Crystal  Space group  Functional  Remark  Estimated electronic band gap [eV]
Sr₁₆V₇HoW₈O₄₈  P-1  ML-HSE06  4f levels left out  0.8
Cs₂Rb₂La₆NO₆  Pbam  ML-HSE06  -  0.0
SrPt(PO₄)₂  C2/m  ML-HSE06  -  3.5
ordered Ba₂Sr₀.₇₅Ca₀.₂₅BeO₄  P1  ML-HSE06  -  4.7
Gd7ScSi6O24  R3  ML-HSE06  -  6.4
hexaindium heptasulfide  P2₁/m  ML-HSE06  -  0.8
C₁₈H₈CuF₄As₂O₄  P-1  ML-HSE06  -  3.4
Na-Li-Ac-Bi compound NaLi₂AcBi₂  P-6  ML-HSE06  -  0.8
CdYON  P2₁/m  ML-GW (G₀W₀@r2SCAN)  -  2.3
N2H6S2  P212121  ML-HSE06  -  4.3
NaCaGa3GeAs4  R-3m  ML-HSE06  -  0.5
Mg₃(AsTe₄)₂·8H₂O  C2/m  ML-HSE06  -  2.0
CsRb₂AgF₄ (cesium rubidium silver fluoride)  P1  ML-HSE06  -  4.6
YCu2ScTe2S2  P3m1  ML-GW (G₀W₀@HSE06)  -  1.3
Sr₃MgTcO₆ (strontium magnesium technetium oxide)  R-3c  ML-HSE06  -  3.5
Tl₂TcF₆ (thallium technetium fluoride)  P-3m1  ML-HSE06  -  4.1